Estimates for ideal, clean interfaces

compound  method  remark  work of separation [J/m²]
Pm-3n V3Sb(111) on P4/nmm InBi(001)  ML-r²SCAN+rVV10  -  2.34
Cmcm Fe3Al2Si4(010) on F-43m LiAlSi(110)  ML-r²SCAN+rVV10  this method failed a lab check: work of separation  2.02